# Approximate values from a learned model for real and hypothetical materials

Calculations on P6/mmm TaB2(10-11) on I4/mmm Ba4Sb2O(001) with ML-r2SCAN+rVV10 with HSE06 band edges (remark: this method failed a lab check) yield an n-type barrier height of 0.24 eV. Calculations on Nb₉O₅₀P₂Ta₉ in P2₁/c with ML-r²SCAN yield a modulus of elasticity in shear of 66 GPa. Calculations on a neutral Se monovacancy in Se₄SiTl₄ in C2/c (Se-rich) with ML-r2SCAN+rVV10 yield a ΔE_f of 2.17 eV. Calculations on InSe₂TiZr₄ in I4/mcm with ML-r²SCAN yield a ΔH_f of -0.87 eV atom⁻¹. With an ML model of the study of adsorption in HSE06 (starting from r2SCAN's structures), we obtain for the (0001) surface of BaPdO3 in P63cm a HSE06-calculated fluorine adsorption energy ΔE_F of 0.99 eV. Calculations on the BaK₂O₂ (0001) surface in R-3m with ML-r2SCAN+D4 yield a valence band maximum below the vacuum level of 1.38 eV. With ML-r2SCAN+rVV10 with HSE06 band edges, we obtain for LiI(111) on Ca₄Bi₂O(001) a ΔE_v (LiI relative to Ca₄Bi₂O) of -2.82 eV. With ML-r²SCAN, we obtain for the (203) surface of ZnPtO2 in P-4m2 a γ_surf of 1.29 J m-2. Calculations on La2PtAl3 in P63/mmc with ML-r²SCAN yield a Drude plasma frequency of 3.28 eV. Calculations on a β-Al₁.₅In₀.₂₅Ga₀.₂₅O₃/β-AlInₓGa₁₋ₓO₃ (x = 0.25) heterostructure (substrate: β-AlIn₀.₂₅Ga₀.₇₅O₃(001)) with an ML model of a dielectric-dependent hybrid + SOC (remark: this method failed a lab check) yield a ΔE_c (β-AlIn₀.₂₅Ga₀.₇₅O₃ relative to β-Al₁.₅In₀.₂₅Ga₀.₂₅O₃) of -0.34 eV. Calculations on RbBaSb in P-62m with ML-r2SCAN+rVV10 yield a lattice contribution to the thermal conductivity at room temperature (directional average, single isotope per element, r2SCAN + BTE) of 0.83 W/m-K. Calculations on a-Hf₀.₆₂Lu₀.₃₈O₀.₇₂N₀.₇₂ with ML-r²SCAN (remark: a learned potential made the glass) yield a low-frequency dielectric constant of 22.0.